# Surrogate-model predictions (not calculations)

ML-HSE06 run on LaSnCuTe2S (Cmcm) finished: predicted band gap with spin-orbit coupling = 1.14 eV
ML-r2SCAN+rVV10 run on CsMgNpSe3 (Cmcm) finished: predicted band gap with spin-orbit coupling = 0.91 eV
ML-r2SCAN+rVV10 run on BaCdCa2Sb2O (I4mm) finished: predicted band gap with spin-orbit coupling = 0.42 eV
ML-PBEsol run on HfTc3O6 (R-3) finished: predicted band gap with spin-orbit coupling = 0.05 eV